Learned estimates of DFT results.

Task: estimate the ML-hybrid DFT (HSE06) result for GdSc2I6N3 (space group P3, no. 143).
Answer: estimated E_gap 2.21 eV